{"compound": "In0.25Al0.4375Ga0.3125N–Al0.25Ga0.75N heterointerface on a (0001) GaN substrate", "method": "ML-HSE06+SOC", "remark": "this method failed a lab check", "electron barrier from the first layer into the second [eV]": 0.51}
{"compound": "In0.6875Ga0.3125Sb–Si0.15625Ge0.84375 heterointerface on a (001) Si0.5625Ge0.4375 substrate", "method": "ML-HSE06+SOC", "remark": "this method failed a lab check", "electron barrier from the first layer into the second [eV]": 0.32}
{"compound": "In0.5625Al0.1875Ga0.25P/In0.25Ga0.75P on Ge(110)", "method": "ML-HSE06+SOC", "remark": "this method failed a lab check", "electron barrier from the first layer into the second [eV]": -0.02}
{"compound": "MgS–In0.5Al0.5As heterointerface on a (110) InP substrate", "method": "ML-HSE06+SOC", "remark": "this method failed a lab check", "electron barrier from the first layer into the second [eV]": -0.43}
{"compound": "In0.125Ga0.875As–In0.3125Al0.6875P heterointerface on a (001) GaAs substrate", "method": "ML-HSE06+SOC", "remark": "this method failed a lab check", "electron barrier from the first layer into the second [eV]": 0.14}
{"compound": "In0.3125Ga0.6875As/Al0.625Ga0.375As0.375Sb0.625 on GaAs(001)", "method": "ML-HSE06+SOC", "remark": "this method failed a lab check", "electron barrier from the first layer into the second [eV]": 0.46}
{"compound": "Si0.6875Ge0.21875Sn0.09375–Si0.9375Ge0.0625 heterointerface on a (001) GaAs substrate", "method": "ML-HSE06+SOC", "remark": "this method failed a lab check", "electron barrier from the first layer into the second [eV]": -0.33}
{"compound": "Al0.8125Ga0.1875As/GaAs0.9375P0.0625 on GaP(001)", "method": "ML-HSE06+SOC", "remark": "this method failed a lab check", "electron barrier from the first layer into the second [eV]": 0.35}
{"compound": "AlAs0.625Sb0.375–AlAs0.375Sb0.625 heterointerface on a (001) InP substrate", "method": "ML-HSE06+SOC", "remark": "this method failed a lab check", "electron barrier from the first layer into the second [eV]": 0.10}
{"compound": "Si0.78125Ge0.21875–Si0.6875Ge0.3125 heterointerface on a (001) Si substrate", "method": "ML-HSE06+SOC", "remark": "this method failed a lab check", "electron barrier from the first layer into the second [eV]": 0.03}
{"compound": "GaSb–Al0.6875Ga0.3125As0.3125Sb0.6875 heterointerface on a (001) InAs substrate", "method": "ML-HSE06+SOC", "remark": "this method failed a lab check", "electron barrier from the first layer into the second [eV]": 0.28}
{"compound": "In0.375Al0.1875Ga0.4375As–In0.375Al0.625As heterointerface on a (001) In0.875Ga0.125As substrate", "method": "ML-HSE06+SOC", "remark": "this method failed a lab check", "electron barrier from the first layer into the second [eV]": 0.47}
{"compound": "In0.1875Al0.375Ga0.4375As–In0.625Al0.1875Ga0.1875As heterointerface on a (001) InP substrate", "method": "ML-HSE06+SOC", "remark": "this method failed a lab check", "electron barrier from the first layer into the second [eV]": -0.36}
{"compound": "In0.9375Al0.0625As0.875Sb0.125–In0.25Al0.75As0.5625Sb0.4375 heterointerface on a (001) GaSb substrate", "method": "ML-HSE06+SOC", "remark": "this method failed a lab check", "electron barrier from the first layer into the second [eV]": 1.05}
{"compound": "Si0.5Ge0.5/Ge0.9375Sn0.0625 on GaAs(001)", "method": "ML-HSE06+SOC", "remark": "this method failed a lab check", "electron barrier from the first layer into the second [eV]": 0.22}
{"compound": "GaAs0.9375Sb0.0625/ZnS0.75Te0.25 on In0.3Ga0.7As(110)", "method": "ML-HSE06+SOC", "remark": "this method failed a lab check", "electron barrier from the first layer into the second [eV]": 0.23}
{"compound": "Si0.78125Ge0.21875–AlAs0.8125Sb0.1875 heterointerface on a (001) Si0.75Ge0.25 substrate", "method": "ML-HSE06+SOC", "remark": "this method failed a lab check", "electron barrier from the first layer into the second [eV]": 0.09}
{"compound": "Si0.34375Ge0.65625–In0.625Ga0.375P heterointerface on a (001) Si substrate", "method": "ML-HSE06+SOC", "remark": "this method failed a lab check", "electron barrier from the first layer into the second [eV]": 0.07}
{"compound": "In0.875Ga0.125P/InAs on In0.25Ga0.75Sb(001)", "method": "ML-HSE06+SOC", "remark": "this method failed a lab check", "electron barrier from the first layer into the second [eV]": -0.41}
{"compound": "InP0.9375Sb0.0625–Al0.375Ga0.625As0.75P0.25 heterointerface on a (001) GaP substrate", "method": "ML-HSE06+SOC", "remark": "this method failed a lab check", "electron barrier from the first layer into the second [eV]": 0.49}
{"compound": "GaSb–In0.375Ga0.625As0.5Sb0.5 heterointerface on a (001) InP substrate", "method": "ML-HSE06+SOC", "remark": "this method failed a lab check", "electron barrier from the first layer into the second [eV]": -0.56}
{"compound": "Al0.125Ga0.875As0.5625Sb0.4375/In0.875Al0.125P on InP(001)", "method": "ML-HSE06+SOC", "remark": "this method failed a lab check", "electron barrier from the first layer into the second [eV]": -0.06}
{"compound": "In0.125Al0.875As/Al0.9375Ga0.0625P on GaAs(001)", "method": "ML-HSE06+SOC", "remark": "this method failed a lab check", "electron barrier from the first layer into the second [eV]": -0.45}
{"compound": "Al0.25Ga0.75N/In0.1875Al0.8125N on GaN(10−10)", "method": "ML-HSE06+SOC", "remark": "this method failed a lab check", "electron barrier from the first layer into the second [eV]": 0.00}
{"compound": "In0.5625Ga0.4375As–Al0.75Ga0.25Sb heterointerface on a (001) InP substrate", "method": "ML-HSE06+SOC", "remark": "this method failed a lab check", "electron barrier from the first layer into the second [eV]": 0.89}
{"compound": "GaP0.3125Sb0.6875–Al0.75Ga0.25P heterointerface on a (001) GaP substrate", "method": "ML-HSE06+SOC", "remark": "this method failed a lab check", "electron barrier from the first layer into the second [eV]": -0.03}
{"compound": "In0.3125Al0.6875As–In0.125Al0.625Ga0.25As0.4375Sb0.5625 heterointerface on a (001) InSb substrate", "method": "ML-HSE06+SOC", "remark": "this method failed a lab check", "electron barrier from the first layer into the second [eV]": 0.31}
{"compound": "MgS0.8125Se0.1875–Si0.25Ge0.75 heterointerface on a (110) Ge substrate", "method": "ML-HSE06+SOC", "remark": "this method failed a lab check", "electron barrier from the first layer into the second [eV]": -0.44}
{"compound": "CdS–In0.625Al0.125Ga0.25As0.375P0.625 heterointerface on a (001) In0.3125Ga0.6875As substrate", "method": "ML-HSE06+SOC", "remark": "this method failed a lab check", "electron barrier from the first layer into the second [eV]": 0.40}
{"compound": "In0.6875Ga0.3125As/AlAs0.5Sb0.5 on InAs(001)", "method": "ML-HSE06+SOC", "remark": "this method failed a lab check", "electron barrier from the first layer into the second [eV]": 1.05}
{"compound": "In0.1875Al0.1875Ga0.625N–Al0.0625Ga0.9375N heterointerface on a (0001) Al0.5625Ga0.4375N substrate", "method": "ML-HSE06+SOC", "remark": "this method failed a lab check", "electron barrier from the first layer into the second [eV]": 0.41}
{"compound": "In0.5Al0.5As–In0.25Al0.75As0.5625Sb0.4375 heterointerface on a (001) InP substrate", "method": "ML-HSE06+SOC", "remark": "this method failed a lab check", "electron barrier from the first layer into the second [eV]": 0.48}